crystal  space group  system  method  result
C10H24N2NiO6  C2, #5  -  ML-r2SCAN + spin-orbit coupling  spin-splitting coefficient α_CB 0.0615 eV Å
Zn0.875Mg0.125Se0.9375Te0.0625–magnesium sulfide heterointerface on a (001) AlP0.8125Sb0.1875 substrate  -  -  ML-HSE06 + spin-orbit coupling  predicted energy gap of MgS 4.53 eV
manganese tetrathiomolybdate  P-3m1, #164  -  ML-r2SCAN+rVV10  imaginary dielectric function ε_2 (interband only) at 2 eV 10.3
SbSmS3  C2/c, #15  -  ML-r2SCAN shifted to the HSE06 gap  optical absorption coefficient for vertical transitions at a wavelength of 589 nm 0.0 per μm
CaLa6Y12  R-3, #148  -  ML-r2SCAN meta-GGA  ρλ product along the best axis 32.0 ×10⁻¹⁶ Ω m²
Ca3Y2Ir2O12  P2_1, #4  -  ML-r2SCAN meta-GGA  magnetic moment per atom 0.000 μ_B/atom
Co8Rh  I4/mmm, #139  -  ML-r2SCAN meta-GGA  vibrational free energy at 200 K 21.6 meV/atom
La2YCrBa4  P2/m, #10  -  ML-r2SCAN meta-GGA  L* 78.5
Ca2LaRu9  R-3m, #166  -  ML-r2SCAN meta-GGA  ratio of absorption cross-section to particle volume for a small sphere suspended in water at wavelengths of 700 to 1350 nm 3.08 μm²/μm³
La9Mg9Zn6Ni2  Cmcm, #63  -  ML-r2SCAN meta-GGA  speed of longitudinal sound waves 3.82 km/s
orthorhombic platinum silicide (101)/orthorhombic titanium digermanide (111) junction  -  -  ML-r2SCAN+rVV10  contact potential difference 0.64 eV
Sn5InZn  P4/mmm, #123  -  ML-r2SCAN meta-GGA  SOC-corrected formation energy 0.16 eV per atom
RbOs(BO3)2  R-3, #148  -  ML-r2SCAN meta-GGA  non-SOC r2SCAN band gap 1.32 eV
Cs4FrNaGa2F12  R-3m, #166  -  ML-r2SCAN meta-GGA  specific heat c_v at 298 K 0.397 J/g·K
HfTi8Ge7  P1  -  ML-r2SCAN meta-GGA  Poisson's ratio ν 0.242
Pd5SnCu4  R-3, #148  -  ML-r2SCAN meta-GGA  hyperbolic window width 0.000 eV
BaBiAsO6  P312, #149  for T = 300 K  ML-r2SCAN meta-GGA  volumetric heat capacity at constant volume 2.04 MJ/(m³ K)
WCu3As4  Cmc2_1, #36  -  ML-r2SCAN+rVV10  ρ 8.45 g/cm^3
YMn4Ge6  I-42m, #121  -  ML-r2SCAN meta-GGA  ⟨ε_2^inter⟩ (800–2500 nm) 32.0
LaInSe  I4/mmm, #139  -  ML-r2SCAN+rVV10  ε_2 at 633 nm 8.0
BaV8O21  P-1  Sn on V's site  ML-r2SCAN, against HSE06's band edges  deepest defect level measured from the nearest band edge 1.08 eV
Ti2MnIr2CuZn2  P4/nmm, #129  -  ML-r2SCAN meta-GGA  cohesive energy E_c including the spin-orbit interaction 4.51 eV per atom
neodymium oxytelluride  P-3m1, #164  -  ML-r2SCAN meta-GGA  shear-wave speed c_s 2.66 km/s
K2MnGeF6  R-3  -  ML-r2SCAN+U shifted to the HSE06 gap  optical absorption coefficient for vertical transitions at a wavelength of 589 nm 0.0 per μm